Approximate values from a learned model for possibly hypothetical materials (not simulated directly).

Within ML-DD-r²SCANH with spin-orbit coupling, As1 In6 P5 (#8) is found to have a bandgap difference (lowest direct − fundamental, DD-r2SCANH) of 0.000 eV.
Al4 Co1 Pt1 Zr2 (#38) was studied in ML-r²SCAN, where its elastic modulus c$_{66}$ equals 125.1 GPa.
Ba1 F1 In1 Se2 (#123) (at 300 kelvin) was studied in ML-r²SCAN, where its phonon frequency at which cumulative κ$_{lat}$ reaches 50% of the total equals 70.3 cm-1.
Within ML-r²SCAN, Ca6Ni2Bi (Immm) is found to have a r.m.s. Fermi speed of 2.76 ×10⁵ m/s.
Within ML-r²SCAN, TiNiSn11 (C2/m) is found to have a spectral position of the reflectivity minimum of 484 nm.
Li5 Nb1 O5 (#15) was studied in ML-r²SCAN, where its minimum lattice thermal conductivity equals 1.80 W/m-K.
Within ML-r²SCAN, Co3 La2 Ni2 Re5 Y3 (#6) is found to have a B/G of 3.01.
Cd2SiNi2Se4O14 (Pnnm) was studied in ML-r²SCAN with spin–orbit coupling, where its conduction-band spin splitting equals 0.0 meV.
Y4AuAlC2 (P-4m2) was studied in ML-r²SCAN, where its min. plasma freq. equals 1.13 eV.
A neutral vacancy on the Sc sublattice in Ir2 Sc5 (#15) (μ_Sc at the Sc-rich limit) was studied in ML-r²SCAN, where its E$_{f}$ (unrelaxed) equals 2.88 eV.
Within ML-r²SCAN, Ag1 F6 Ta1 (#206) is found to have a net spin moment of 0.000 μ_B/atom.
BaAl2Zn7Sb4 (Cm) was studied in ML-r²SCAN+rVV10, where its reflectance R(λ$_{dip}$) equals 55.7 %.
Ca2 Cd3 Sn6 (#63) was studied in ML-r²SCAN, where its real part of the relative permittivity at 633 nm equals -3.7.
N1 Na1 Rb2 (#194) was studied in ML-r²SCAN+rVV10 shifted to the HSE06 gap, where its refractive-index anisotropy at 589 nm equals 0.34.
Cu1 O7 Si2 Sr2 (#5) was studied in ML-r²SCAN shifted to the HSE06 gap, where its lowest photon energy with direct absorption coefficient α$_{dir}$ ≥ 1 μm⁻¹ equals 3.96 eV.
Within ML-r²SCAN+rVV10, SrLaCuS2Se (Cmcm) is found to have a hole effective mass along the c axis of 2.33 mₑ.
Ca6 La5 N18 Nb3 W2 (#10) was studied in ML-r²SCAN, where its r2SCAN band gap without spin-orbit coupling equals 1.11 eV.
Ir5 Si3 (#166) was studied in ML-r²SCAN, where its elastic modulus c$_{13}$ equals 177 GPa.
Within ML-r²SCAN, Mg6Zn4Sn10Sb5N15 (P21) is found to have a phonon free energy at 200 K of 38.6 meV per atom.
Within ML-r²SCAN, Al2 Cu1 Se4 Ti1 (#121) is found to have a maximum thickness-shear electromechanical coupling coefficient k² of 0.4 %.
Within ML-r²SCAN, Cs2 Ge1 Pb1 (#88) is found to have a cohesive energy E$_{c}$ including the spin-orbit interaction of 2.13 eV/atom.
Y3RhInAl2Ge2 (Amm2) was studied in ML-r²SCAN, where its unscreened plasma energy of the conduction electrons equals 2.80 eV.
Bi3 Sn3 Sr2 (#189) was studied in ML-r²SCAN+rVV10, where its visible light transmission (VLT) through a 10 nm film equals 14.1 %.
Ga1 Ti2 W1 (#57) was studied in ML-r²SCAN, where its D(E$_{F}$) equals 0.73 per eV per atom.